Formula; Space group; Functional; Remark; Result
Sc3Al5O12; Ia-3d; ML-r²SCAN; -; electron band mass 2.35 m_e
La2AgIn; Pmm2; ML-r²SCAN; -; ΔHf -0.42 eV atom⁻¹
Co3O3(PO4); R3m; ML-r2SCAN+U; without LO-TO splitting; highest-frequency Γ mode without LO–TO splitting 1065 1/cm
a-Mg2Y2O5 deposited on silicon; -; ML-r2SCAN with hybrid band edges; "a learned potential made the glass; this method failed a lab check"; ΔEc (Mg2Y2O5 relative to Si) 1.63 eV
NiZn/CdZnTe2(001) interface; -; ML-r2SCAN with HSE06 band edges; this method failed a lab check; electron barrier height 0.64 eV
KAl3S5; P1; ML-HSE06; -; predicted electronic band gap 4.46 eV
P63/mmc lutetium(0001)/I-42d zinc tin phosphide (101) interface; -; ML-r2SCAN+rVV10; this method failed a lab check; separation work 2.90 J/m2
Si/Sn0.0625As0.9375 on Ge(001); -; ML-HSE06 + SOC; this method failed a lab check; ΔEv (Si relative to Sn0.0625As0.9375) 0.12 eV